# ML estimates for materials that may not exist (not first-principles results)

ML-DFT-HSE06 run on Hf2RuMgBi2 [I-42d] finished: estimated least direct gap = 0.87 eV
ML-DFT-r2SCAN run on In2Zn9MgO12 [#160] finished: estimated least direct gap = 0.60 eV
ML-DFT-HSE06 run on In6Hf9Si3N22 [#14] finished: estimated least direct gap = 2.64 eV
ML-DFT-HSE06 run on Sn2KGeAs3 [#62] finished: estimated least direct gap = 1.16 eV
ML-r2SCAN+rVV10 run on CsRb3SnSb2Pt2 [#6] finished: estimated least direct gap = 0.87 eV
ML-r2SCAN+rVV10 run on ScGaZnTe3Se [#1] finished: estimated least direct gap = 1.38 eV
ML-DFT-HSE06 run on CuLiPO3F [#62] finished: estimated least direct gap = 3.86 eV
ML-DFT-r2SCAN run on RhNb2ScO8 [#9] finished: estimated least direct gap = 1.47 eV
ML-DFT-HSE06 run on Tl5KBr6 [#12] finished: estimated least direct gap = 3.26 eV
ML-DFT-HSE06 run on La2ONBr [#12] finished: estimated least direct gap = 3.25 eV
ML-DFT-r2SCAN run on TbBe3B6PO12 [#160] (remark: 4f levels left out) finished: estimated least direct gap = 5.10 eV
ML-r2SCAN+U run on SrCdFeGaO5 [P212121] finished: estimated least direct gap = 2.15 eV
ML-r2SCAN+U run on LiIr2F6 [C2] finished: estimated least direct gap = 0.71 eV
ML-DFT-HSE06 run on NaLi3Nb4O12 [Im-3] finished: estimated least direct gap = 3.72 eV
ML-DFT-HSE06 run on Ga3HfLaBaAs2O14 [#2] finished: estimated least direct gap = 5.17 eV
ML-r2SCAN+rVV10 run on C28H26Ba2Au2 [#2] finished: estimated least direct gap = 3.48 eV